Machine-learning estimates, not calculations

ML-estimated r2SCAN+rVV10 run on Fddd TiSi2(001)/Fm-3m NaF(100) stack (remark: this method failed a lab check: work of separation) finished: work of separation = 0.53 J/m²
ML-estimated r2SCAN+rVV10 run on I4/mcm Ta2Ni(110)/Pm-3m ScAl3(100) stack finished: work of separation = 3.97 J/m²
ML-estimated r2SCAN+rVV10 run on Im-3m Cs(100)/P2_1/c NdSe2(100) stack (remark: this method failed a lab check: work of separation) finished: work of separation = 0.86 J/m²
ML-estimated r2SCAN+rVV10 run on R-3m BaTiF6(11-20) on Fm-3m Rb2PbCl6(111) finished: work of separation = 0.27 J/m²
ML-estimated r2SCAN+rVV10 run on Fm-3m Au(111)/R-3 NiTiO3(0001) stack (remark: this method failed a lab check: work of separation) finished: work of separation = 1.17 J/m²
ML-estimated r2SCAN+rVV10 run on P6/mmm ThNi2(10-10) on P21/m ZrTe3(10-1) finished: work of separation = 2.89 J/m²
ML-estimated r2SCAN+rVV10 run on Cmcm TiSi2(001)/C2/m Y2Si2O7(010) stack (remark: this method failed a lab check: work of separation) finished: work of separation = 0.86 J/m²
ML-estimated r2SCAN+rVV10 run on I4/m Nb4N5(100)/P6_3mc CdSe(10-10) stack (remark: this method failed a lab check: work of separation) finished: work of separation = 1.24 J/m²
ML-estimated r2SCAN+rVV10 run on I4/mmm WSi2(110)/Pm-3m TaIr3(100) stack finished: work of separation = 5.47 J/m²
ML-estimated r2SCAN+rVV10 run on I4/mmm TiH2(101)/R-3c RhF3(01-12) stack (remark: this method failed a lab check: work of separation) finished: work of separation = 2.36 J/m²
ML-estimated r2SCAN+rVV10 run on I4/mmm TiH2(101) on P6422 TaSi2(10-11) finished: work of separation = 2.41 J/m²
ML-estimated r2SCAN+rVV10 run on P6/mmm YSi2(11-20)/Pnma TiB(101) stack finished: work of separation = 3.05 J/m²
ML-estimated r2SCAN+rVV10 run on Pm-3m FeCo(110)/P6/mmm SrPd5(11-21) stack finished: work of separation = 3.05 J/m²
ML-estimated r2SCAN+rVV10 run on P4_2/mnm Ti2N(111)/R-3m RbHoO2(10-11) stack (remark: this method failed a lab check: work of separation) finished: work of separation = 0.91 J/m²
ML-estimated r2SCAN+rVV10 run on Sn(100) on top of LiGaO2(010) (β-NaFeO2 structure) (remark: this method failed a lab check: a work of adhesion's change between two substrates) finished: work of separation = 0.86 J/m²
ML-estimated r2SCAN+rVV10 run on Fd-3m YRh2(111)/P-3c1 Mg4Nb2O9(0001) stack (remark: this method failed a lab check: work of separation) finished: work of separation = 2.49 J/m²
ML-estimated r2SCAN+rVV10 run on P6_3/mmc InGaO3(0001)/Fm-3m PbS(110) stack finished: work of separation = 0.62 J/m²
ML-estimated r2SCAN+rVV10 run on Im-3m Cs(100)/Pca2_1 PtGeSe(010) stack (remark: this method failed a lab check: work of separation) finished: work of separation = 1.34 J/m²
ML-estimated r2SCAN+rVV10 run on P4_2/mnm ZnF2(110)/I4/mmm Rb2CaH4(001) stack finished: work of separation = 0.39 J/m²
ML-estimated r2SCAN+rVV10 run on Fm-3m Au(100)/Pm-3m LaB6(111) stack finished: work of separation = 1.9 J/m²
ML-estimated r2SCAN+rVV10 run on C2/m Sb2AsS2(20-1)/F-43m SiGe(110) stack finished: work of separation = 0.87 J/m²
ML-estimated r2SCAN+rVV10 run on Pm-3m MgAu(110)/P4/mmm CoPt(100) stack finished: work of separation = 3.19 J/m²
ML-estimated r2SCAN+rVV10 run on P-31c Ti3O(0001) on Pm-3m Sc3InN(110) finished: work of separation = 2.49 J/m²
ML-estimated r2SCAN+rVV10 run on Fm-3m HfN(100)/Pm-3m TlCl(110) stack (remark: this method failed a lab check: work of separation) finished: work of separation = 1.13 J/m²
ML-estimated r2SCAN+rVV10 run on P-62m Pd2Ge(10-10) on Pnma LaAsTe(101) (remark: this method failed a lab check: work of separation) finished: work of separation = 1.32 J/m²
ML-estimated r2SCAN+rVV10 run on Fm-3m Pd(100)/Pna2_1 CdP2(010) stack (remark: this method failed a lab check: work of separation) finished: work of separation = 2.77 J/m²
ML-estimated r2SCAN+rVV10 run on W(110) on top of WSi-terminated W5Si3(110) (W5Si3 structure) (remark: this method has passed no lab check, and failed one on pairs that react) finished: work of separation = 5.11 J/m²
ML-estimated r2SCAN+rVV10 run on Fm-3m YSb(100)/I-42m V3S(110) stack finished: work of separation = 1.78 J/m²
ML-estimated r2SCAN+rVV10 run on I4/mcm TlInTe2(211)/I-42d AgAlSe2(101) stack finished: work of separation = 0.58 J/m²
ML-estimated r2SCAN+rVV10 run on Os(0001) on top of GeO2(0001) (quartz structure) (remark: this method failed a lab check: a work of adhesion's change between two substrates) finished: work of separation = 0.68 J/m²
ML-estimated r2SCAN+rVV10 run on Cmcm ScGe(010) on I4/mmm Pa(110) finished: work of separation = 2.33 J/m²
ML-estimated r2SCAN+rVV10 run on I-4 Zr3Te(100)/F-43m BeTe(100) stack (remark: this method failed a lab check: work of separation) finished: work of separation = 2 J/m²